# A fitted model's guesses for real and hypothetical materials

With ML-r2SCAN with HSE06's shift, we obtain for a-Ba0.69Nb0.31O0.544N0.614 (remark: a learned potential made the glass; this method failed a lab check) a predicted Tauc gap of 3.09 eV. With ML-r2SCAN+rVV10, we obtain for the cubic PrPt2(111)/monoclinic ZnWO4(010) interface (remark: this method failed a lab check) a work of separation of 2.03 J/m². Calculations on the (100) surface plane of orthorhombic PtHf in Cmcm with ML-r2SCAN+rVV10 yield a work function of 4.28 eV. With ML-r2SCAN, we obtain for the (111) surface of BaWN3 in C2/m an ionization energy of 3.95 eV. With ML-r2SCAN+rVV10, we obtain for the cubic RbCl(100)/hexagonal GaN(11-20) interface (remark: this method failed a lab check) a work of separation of 0.49 J/m². With ML-r2SCAN+rVV10, we obtain for the cubic GaN(110)/monoclinic Te2O5(001) interface, lattice match 3 (remark: this method failed a lab check) a work of separation of 1.33 J/m². With ML-HSE06, we obtain for N vacancy in Si3N4 in Fd-3m (remark: further charges may be stable) a transition level above valence band (0/-1) of 4.47 eV. Calculations on monolayer GaSe on W(110) with ML-r2SCAN+rVV10 yield a unrelaxed work of separation of 1.78 J/m². With ML-PBEsol, we obtain for rhombohedral Ru24Mn16Ag9 in R3m a shear modulus of 98 GPa. With ML-r2SCAN with HSE06's shift, we obtain for amorphous 82.4SiO2-10Na2O-7.6B2O3 (mol%) (remark: a learned potential made the glass; this method failed a lab check) a predicted Tauc gap of 6.93 eV. With ML-r2SCAN+rVV10, we obtain for Ag(001) on V-ended V3Si(111) (A15 structure) (remark: this method failed a lab check) a work of separation of 2.60 J/m². With ML-r2SCAN+rVV10, we obtain for the cubic V3Sb(110)/tetragonal Na2HgO2(110) interface (remark: this method failed a lab check) a work of separation of 4.46 J/m².